the cubic Th3Sb4(110)/orthorhombic Ag2SiO3(001) interface was studied in ML-r²SCAN+rVV10 (remark: this method failed a lab check), where its ideal work of separation equals 2.4 J/m².
the orthorhombic SrBi2Ta2O9(100)/hexagonal CuScO2(11-20) interface was studied in ML-r²SCAN+rVV10 (remark: this method failed a lab check), where its ideal work of separation equals 1.4 J/m².
Within ML-r²SCAN+rVV10, the tetragonal W2B(211)/tetragonal Mo2N(101) interface (remark: this method failed a lab check) is found to have an ideal work of separation of 5.5 J/m².
the cubic NiAl(111)/SiO2(001) (I-42d) interface was studied in ML-r²SCAN+rVV10 (remark: this method failed a lab check), where its ideal work of separation equals 2.0 J/m².
Fm-3m Ag(111) on Pm-3m HoRh(110) was studied in ML-r²SCAN+rVV10 (remark: this method failed a lab check), where its ideal work of separation equals 2.4 J/m².
Pnma SrTa2O6(100) on Pa-3 FeS2(100) was studied in ML-r²SCAN+rVV10 (remark: this method failed a lab check), where its ideal work of separation equals 1.1 J/m².
the rhombohedral Al2O3(01-12)/hexagonal La(0001) interface was studied in ML-r²SCAN+rVV10 (remark: this method failed a lab check), where its ideal work of separation equals 1.8 J/m².
Within ML-r²SCAN+rVV10, the monoclinic Ta2Te3(20-1)/rhombohedral CaSnO3(01-12) interface (remark: this method failed a lab check) is found to have an ideal work of separation of 0.4 J/m².
Within ML-r²SCAN+rVV10, Fm-3m PaAs(100) on P63/mmc RhTe(10-10) (remark: this method failed a lab check) is found to have an ideal work of separation of 1.6 J/m².
Within ML-r²SCAN+rVV10, the cubic TaIr3(100)/TiO2(110) (P4_2/mnm) interface (remark: this method failed a lab check) is found to have an ideal work of separation of 2.0 J/m².
the cubic CdS(110)/tetragonal Ba2SnO4(001) interface was studied in ML-r²SCAN+rVV10 (remark: this method failed a lab check), where its ideal work of separation equals 0.6 J/m².
Within ML-r²SCAN+rVV10, the rhombohedral Cr2O3(01-12)/orthorhombic SrHfO3(101) interface (remark: this method failed a lab check) is found to have an ideal work of separation of 2.7 J/m².
Fm-3m Xe(111) on Cmcm MgTi2O5(001) was studied in ML-r²SCAN+rVV10 (remark: this method failed a lab check), where its ideal work of separation equals 0.2 J/m².
the cubic LiZnP(110)/rhombohedral RbTmS2(10-14) interface was studied in ML-r²SCAN+rVV10 (remark: this method failed a lab check), where its ideal work of separation equals 0.7 J/m².
the tetragonal RuO2(100)/cubic Sr(100) interface was studied in ML-r²SCAN+rVV10 (remark: this method failed a lab check), where its ideal work of separation equals 3.7 J/m².
the tetragonal BaCu2O2(100)/hexagonal Ru(0001) interface was studied in ML-r²SCAN+rVV10 (remark: this method failed a lab check), where its ideal work of separation equals 2.0 J/m².
P21/c TaON(100) on Ia-3 Dy2O3(110) was studied in ML-r²SCAN+rVV10 (remark: this method failed a lab check), where its ideal work of separation equals 1.5 J/m².
the tetragonal Ti5Se4(100)/orthorhombic Ru5Si3(010) interface was studied in ML-r²SCAN+rVV10 (remark: this method failed a lab check), where its ideal work of separation equals 1.9 J/m².
Within ML-r²SCAN+rVV10, the cubic Ag3PO4(110)/monoclinic Nb2O5(100) interface (remark: this method failed a lab check) is found to have an ideal work of separation of 1.0 J/m².
the cubic Pd(111)/cubic Co(110) interface was studied in ML-r²SCAN+rVV10 (remark: this method failed a lab check), where its ideal work of separation equals 4.4 J/m².
the cubic Th(110)/tetragonal Na4OI2(001) interface was studied in ML-r²SCAN+rVV10 (remark: this method failed a lab check), where its ideal work of separation equals 0.4 J/m².
Within ML-r²SCAN+rVV10, the cubic BeTe(100)/cubic LaN(100) interface (remark: this method failed a lab check) is found to have an ideal work of separation of 1.8 J/m².
the trigonal Ti2O(01-11)/trigonal HfS2(0001) interface was studied in ML-r²SCAN+rVV10 (remark: this method failed a lab check), where its ideal work of separation equals 1.6 J/m².
the trigonal SnSe2(0001)/trigonal SiO2(10-10) interface, lattice match 3 was studied in ML-r²SCAN+rVV10 (remark: this method failed a lab check), where its ideal work of separation equals 0.6 J/m².
Within ML-r²SCAN+rVV10, the rhombohedral CaSnO3(0001)/cubic Cu(111) interface, lattice match 2 (remark: this method failed a lab check) is found to have an ideal work of separation of 0.8 J/m².
R-3c LaAlO3(01-12) on Im-3m W(110) was studied in ML-r²SCAN+rVV10 (remark: this method failed a lab check), where its ideal work of separation equals 2.1 J/m².
Within ML-r²SCAN+rVV10, Fm-3m LaS(100) on I-42m Cu2HgGeS4(110) (remark: this method failed a lab check) is found to have an ideal work of separation of 1.7 J/m².
the trigonal SiO2(10-11)/hexagonal Nb2GaC(0001) interface, lattice match 2 was studied in ML-r²SCAN+rVV10 (remark: this method failed a lab check), where its ideal work of separation equals 3.2 J/m².
Within ML-r²SCAN+rVV10, the hexagonal Mg(0001)/hexagonal CdSe(10-10) interface (remark: this method failed a lab check) is found to have an ideal work of separation of 0.7 J/m².
Within ML-r²SCAN+rVV10, the cubic Cs2TeCl6(100)/trigonal Ta2C(0001) interface, lattice match 3 (remark: this method failed a lab check) is found to have an ideal work of separation of 1.3 J/m².
the cubic Al(111)/monoclinic Pb2O3(100) interface was studied in ML-r²SCAN+rVV10 (remark: this method failed a lab check), where its ideal work of separation equals 2.5 J/m².
Within ML-r²SCAN+rVV10, the tetragonal PbBrF(001)/tetragonal AgAlTe2(101) interface (remark: this method failed a lab check) is found to have an ideal work of separation of 0.2 J/m².